Approximate values from a learned model for real and hypothetical materials:

Calculations on a S vacancy (V(S)) in SiS2 in P21/c with ML-r2SCAN+rVV10 with HSE06 band edges (remark: further charges may be stable) yield an E(0/1-) - E_VBM of 3.54 eV.
With ML-r2SCAN with HSE06's shift, we obtain for non-crystalline Ga0.45Al0.32Pb0.23O0.554N0.554 (remark: a learned potential made the glass; this method failed a lab check) a predicted Eg (Tauc) of 2.86 eV.
Calculations on Bi3V on a-Al2O3 with ML-r2SCAN (remark: a learned potential made the glass; this method failed a lab check) yield an effective gate work function φm,eff of 4.34 eV.
With ML-HSE06, we obtain for a Hg antisite on the Cu site (Hg(Cu)) in Cu2HgGeS4 in Pmn21 (remark: further charges may be stable) an E(1+/0) - E_VBM of 1.17 eV.